Estimates, from a fitted model

# ML-estimated band gap [electron volts]; ML-estimated formation enthalpy [eV/atom]; ML-estimated linear thermal expansion coefficient [10⁻⁶ K⁻¹]
Zn0.82Cu0.18O 2.78 -1.62 5.5
GaAs0.99N0.01 1.31 -0.40 6.1
CuScTe2 0.54 -0.92 13.9
Cr2InLiO8 2.28 -1.81 15.2
KLaGeS2.4Se1.6 2.87 -1.46 17.4
PH7CNO4 6.83 -1.07 28.2
Rb2Al2CdGe3Se7 2.16 -0.83 17.6
Bi6Cu3IO10 1.84 -1.10 12.4
Ba4Sb3Se4S4Cl 1.73 -1.43 17.3
P0.05As0.95S (C2/c, No. 15) 2.30 -0.17 29.8
Rb3Dy0.49Sb1.51Br9 2.43 -1.43 33.5
Na2SbCuSe3 1.40 -0.70 22.3
Gd0.2Ho0.8VO4 3.68 -3.18 4.4
LiNaS 4.03 -1.41 30.4
Na4Si1.95Ni0.05Te5 1.95 -0.72 27.5
In2GeEu0.05Pb0.95Se6 1.72 -0.54 11.4
I0.6F0.4 1.87 -0.74 42.2
Na2GeSe0.84S2.16 2.85 -0.99 21.6
Ge0.8Sn0.2S 1.45 -0.39 13.1
Y0.8Tb1.2Si2O7 6.87 -3.58 4.3
Sr3Gd6GeO14 5.21 -3.44 10.6
PbSnSrO4 3.29 -2.14 10.1
Rb0.02Na0.98F 10.91 -2.98 33.3
RbTa3Te2Se10.8S1.2 1.16 -0.64 17.7
K3ErTa2S8 2.18 -1.53 20.6
LiTbP2Se6 1.95 -0.89 16.5
Al0.13In0.87P 1.68 -0.40 4.8
MnNiW3O8 1.47 -1.92 7.1
Tb0.85La0.15CrO3 3.08 -3.20 8.6
Na2Te0.01Se0.99 2.03 -1.22 30.3
Ti3Dy2K2S10 1.16 -1.76 19.0
RbFe0.94Cd0.06Cl3 (P63/mmc) 3.11 -1.67 25.9